Output of a DFT surrogate for possibly hypothetical materials.

compound; functional; remark; Ec(second layer) - Ec(first layer) [eV]
InxAl1−xAs (x = 0.25)/zinc selenide heterojunction, coherently strained to (001)-oriented GaAs; ML-HSE06 + SOC; this method failed a lab check; -0.17